Task: estimate the ML-r²SCAN result for cubic AgMg₂Au (F-43m) (remark: probably metallic, and in good metals electrons carry most of the heat).
Answer: minimum lattice thermal conductivity 0.621 W/(m K)

Task: estimate the ML-r²SCAN result for rhombohedral N₄PdAu₂ (R-3m) (remark: probably metallic, and in good metals electrons carry most of the heat).
Answer: minimum lattice thermal conductivity 0.755 W/(m K)

Task: estimate the ML-r²SCAN result for monoclinic InNi₂Sr₂ (C2/c) (remark: probably metallic, and in good metals electrons carry most of the heat).
Answer: minimum lattice thermal conductivity 0.522 W/(m K)

Q: What does ML-r²SCAN give for orthorhombic Y₁₆Si₃₁P (Fmm2) (remark: probably metallic, and in good metals electrons carry most of the heat)?
A: The minimum lattice thermal conductivity is 1.04 W/(m K).

Task: estimate the ML-r²SCAN result for Co2NiPt (P4/mmm) (remark: probably metallic, and in good metals electrons carry most of the heat).
Answer: minimum lattice thermal conductivity 1.15 W/(m K)

Task: estimate the ML-r²SCAN result for rhombohedral ordered Mg₀.₅Zn₀.₅Ga (R-3m) (remark: probably metallic, and in good metals electrons carry most of the heat).
Answer: minimum lattice thermal conductivity 0.670 W/(m K)

Q: What does ML-r²SCAN give for hexagonal Nb₃Ti₃Ge₂Sb (P-62m) (remark: probably metallic, and in good metals electrons carry most of the heat)?
A: The minimum lattice thermal conductivity is 1.02 W/(m K).

Task: estimate the ML-r2SCAN+U result for triclinic Ni₈Ca₁₂O₂₇ (P-1).
Answer: minimum lattice thermal conductivity 1.62 W/(m K)